Machine-learned estimates follow: all values approximate what the named method would give, and none is a calculation or measurement. Some random noise has been added.

Based on surrogate r2SCAN, the dopant segregation energy for an interface between ScGe and Si(110) containing the Nb interstitial (remark: an idealized interface) is estimated at -2.85 eV.
Note that the surrogate r2SCAN segregation energy (negative when the best interface site is more stable than a site inside the semiconductor) for the Ga/Si(001) heterointerface hosting a single C atom replacing Si (remark: an idealized interface) is -0.4 eV.
If surrogate r2SCAN is used for a substitutional Bi atom at the junction of YRh2 (relaxed from COD 1537870) and Si(001) (remark: an idealized interface), the resulting dopant segregation energy is -1.0 eV.
Estimated segregation energy (final minus initial energy as the dopant leaves the semiconductor interior for the best interface site) for the GdSi2/Ge(001) heterointerface hosting one Na atom in an interstitial position (remark: an idealized interface) (surrogate r2SCAN): about -1.4 eV.
At the surrogate r2SCAN level, the interface segregation energy (lowest-energy interface site minus semiconductor bulk site) for an extra Co atom between lattice sites sitting between the ScRh3 film and the Si(001) surface (remark: an idealized interface) is -1.8 eV.
